# Approximate values from a learned model for materials that may not exist (not calculations)

According to ML-r2SCAN, BaYCu2Ag2Sn4 in P-6m2 has a ħω_p of 3.80 eV. According to ML-r2SCAN+rVV10, bilayer TeO2 (remark: this method failed a lab check) has a separation energy per unit area of 0.448 J/m².